Properties predicted by machine learning for possibly hypothetical materials (not calculations).

When In0.625Al0.0625Ga0.3125As/Mg0.75Hg0.25S, (110) orientation, at the in-plane lattice constant of In0.9375Ga0.0625P is calculated with ML-HSE06 + SOC (remark: this method failed a lab check), the conduction band offset (Hg0.25Mg0.75S relative to In0.625Al0.0625Ga0.3125As) is 0.28 eV.

We ran ML-HSE06 + SOC on Mg0.875Hg0.125Se/Ga0.75In0.25Sb, (001) orientation, at the in-plane lattice constant of GaSb (remark: this method failed a lab check) and found that its conduction band offset (In0.25Ga0.75Sb relative to Hg0.125Mg0.875Se) is -0.07 eV.

When Ga0.8125In0.1875P/Cd0.5Hg0.5S, (001) orientation, at the in-plane lattice constant of InP is calculated with ML-HSE06 + SOC (remark: this method failed a lab check), the conduction band offset (Hg0.5Cd0.5S relative to In0.1875Ga0.8125P) is -0.88 eV.

When Ga0.375Al0.625As/Sn0.09375Si0.90625, (001) orientation, at the in-plane lattice constant of Ge is calculated with ML-HSE06 + SOC (remark: this method failed a lab check), the conduction band offset (Si0.90625Sn0.09375 relative to Al0.625Ga0.375As) is -0.65 eV.

We ran ML-HSE06 + SOC on In0.5Al0.125Ga0.375As0.6875P0.3125/Ga0.4375In0.5625As, (110) orientation, at the in-plane lattice constant of GaSb (remark: this method failed a lab check) and found that its conduction band offset (In0.5625Ga0.4375As relative to In0.5Al0.125Ga0.375As0.6875P0.3125) is -0.20 eV.

We ran ML-HSE06 + SOC on Al0.375Ga0.625P0.8125Sb0.1875/GaAs, (001) orientation, at the in-plane lattice constant of InP (remark: this method failed a lab check) and found that its conduction band offset (GaAs relative to Al0.375Ga0.625P0.8125Sb0.1875) is -0.24 eV.

When Zn0.0625Cd0.9375Te/Hg0.375Cd0.625S0.25Te0.75 on CdTe(001) is calculated with ML-HSE06 + SOC (remark: this method failed a lab check), the conduction band offset (Hg0.375Cd0.625S0.25Te0.75 relative to Zn0.0625Cd0.9375Te) is -0.69 eV.

We ran ML-HSE06 + SOC on GaAs0.4375P0.5625/Al0.625Ga0.375As0.6875P0.3125 on GaAs(001) (remark: this method failed a lab check) and found that its conduction band offset (Al0.625Ga0.375As0.6875P0.3125 relative to GaAs0.4375P0.5625) is -0.11 eV.

We ran ML-HSE06 + SOC on GaP0.6875As0.3125/Al0.75In0.25P, (001) orientation, at the in-plane lattice constant of InP (remark: this method failed a lab check) and found that its conduction band offset (In0.25Al0.75P relative to GaAs0.3125P0.6875) is 0.03 eV.

When In0.4375Ga0.5625As0.1875P0.8125/Zn0.75Hg0.25S, (001) orientation, at the in-plane lattice constant of GaAs is calculated with ML-HSE06 + SOC (remark: this method failed a lab check), the conduction band offset (Hg0.25Zn0.75S relative to In0.4375Ga0.5625As0.1875P0.8125) is -0.34 eV.

We ran ML-HSE06 + SOC on Ge0.90625Si0.09375/Si0.0625Ge0.84375Sn0.09375, (001) orientation, at the in-plane lattice constant of Si0.5Ge0.5 (remark: this method failed a lab check) and found that its conduction band offset (Si0.0625Ge0.84375Sn0.09375 relative to Si0.09375Ge0.90625) is -0.07 eV.

When Zn0.9375Mg0.0625S0.5625Se0.4375/GaAs, (110) orientation, at the in-plane lattice constant of ZnSe0.75Te0.25 is calculated with ML-HSE06 + SOC (remark: this method failed a lab check), the conduction band offset (GaAs relative to Zn0.9375Mg0.0625S0.5625Se0.4375) is -0.14 eV.

We ran ML-HSE06 + SOC on InAs/Ga0.9375Al0.0625Sb, (110) orientation, at the in-plane lattice constant of InSb (remark: this method failed a lab check) and found that its conduction band offset (Al0.0625Ga0.9375Sb relative to InAs) is 0.73 eV.

We ran ML-HSE06 + SOC on In0.125Al0.6875Ga0.1875N/Ga0.6875Al0.3125N, (0001) orientation, at the in-plane lattice constant of In0.25Ga0.75N (remark: this method failed a lab check) and found that its conduction band offset (Al0.3125Ga0.6875N relative to In0.125Al0.6875Ga0.1875N) is -0.11 eV.

When In0.375Al0.5625Ga0.0625N/GaN, (0001) orientation, at the in-plane lattice constant of GaN is calculated with ML-HSE06 + SOC (remark: this method failed a lab check), the conduction band offset (GaN relative to In0.375Al0.5625Ga0.0625N) is 0.46 eV.

We ran ML-HSE06 + SOC on Si0.15625Ge0.84375/Si0.53125Ge0.46875 on Si0.5Ge0.5(001) (remark: this method failed a lab check) and found that its conduction band offset (Si0.53125Ge0.46875 relative to Si0.15625Ge0.84375) is -0.22 eV.

We ran ML-HSE06 + SOC on Ga0.125Al0.875Sb/Ga0.625Al0.375Sb, (110) orientation, at the in-plane lattice constant of Ge (remark: this method failed a lab check) and found that its conduction band offset (Al0.375Ga0.625Sb relative to Al0.875Ga0.125Sb) is 0.17 eV.

We ran ML-HSE06 + SOC on ZnTe0.4375S0.5625/ZnTe0.0625Se0.9375, (110) orientation, at the in-plane lattice constant of Zn0.4375Cd0.5625Se (remark: this method failed a lab check) and found that its conduction band offset (ZnSe0.9375Te0.0625 relative to ZnS0.5625Te0.4375) is -0.27 eV.

We ran ML-HSE06 + SOC on Hg0.5625Zn0.125Mg0.3125Se0.625Te0.375/Ga0.3125Al0.6875Sb, (001) orientation, at the in-plane lattice constant of InP (remark: this method failed a lab check) and found that its conduction band offset (Al0.6875Ga0.3125Sb relative to Hg0.5625Zn0.125Mg0.3125Se0.625Te0.375) is 1.00 eV.

We ran ML-HSE06 + SOC on In0.0625Al0.9375As0.3125P0.6875/Ga0.1875Al0.8125P, (001) orientation, at the in-plane lattice constant of Al0.125Ga0.875P (remark: this method failed a lab check) and found that its conduction band offset (Al0.8125Ga0.1875P relative to In0.0625Al0.9375As0.3125P0.6875) is 0.07 eV.

We ran ML-HSE06 + SOC on Al0.6875In0.3125Sb/Al0.9375In0.0625Sb, (001) orientation, at the in-plane lattice constant of GaAs0.3125Sb0.6875 (remark: this method failed a lab check) and found that its conduction band offset (In0.0625Al0.9375Sb relative to In0.3125Al0.6875Sb) is -0.01 eV.

We ran ML-HSE06 + SOC on Ge0.875Si0.125/Ge, (001) orientation, at the in-plane lattice constant of InP (remark: this method failed a lab check) and found that its conduction band offset (Ge relative to Si0.125Ge0.875) is -0.03 eV.

When In0.6875Al0.3125As0.75P0.25/In0.3125Ga0.6875As0.875Sb0.125, (001) orientation, at the in-plane lattice constant of InP is calculated with ML-HSE06 + SOC (remark: this method failed a lab check), the conduction band offset (In0.3125Ga0.6875As0.875Sb0.125 relative to In0.6875Al0.3125As0.75P0.25) is -0.32 eV.

We ran ML-HSE06 + SOC on In0.4375Ga0.5625P/Si0.28125Ge0.59375Sn0.125 on Ge(110) (remark: this method failed a lab check) and found that its conduction band offset (Si0.28125Ge0.59375Sn0.125 relative to In0.4375Ga0.5625P) is -0.29 eV.